Estimates for ideal, clean interfaces

Task: estimate the ML-r2SCAN+rVV10 result for cubic SrTiO3 (110)/cubic Ca3BiN (110).
Answer: work of separation 0.89 J/m²